Surrogate-model predictions

At the surrogate DFT-HSE06 level, the complex formed by a C substitutional on O and the Li interstitial in polar orthorhombic hafnia (Pca2_1) shows a complex binding energy (positive if bound) for C_O^{-2} + Li_i^{+1} ⇌ (C_O-Li_i)^{-1} of 0.84 eV.
According to ML-DFT-HSE06, the complex formed by a Pt substitutional on C and a Sn substitutional on Si in 4H-silicon carbide has a complex binding energy (positive if bound) for Pt_C^{-2} + Sn_Si^{0} ⇌ (Pt_C-Sn_Si)^{-2} of 0.21 eV.
At the surrogate DFT-HSE06 level, Ge on Al's site next to O on Al's site in α-Al2O3 (R-3c) shows a complex binding energy (positive if bound) for neutral pair from neutral constituents of 3.16 eV.
At the estimated DFT-HSE06 level, the complex formed by a P substitutional on Zn and the vanadium interstitial in B4 zinc oxide shows a complex binding energy (positive if bound) for neutral pair from neutral constituents of 0.28 eV.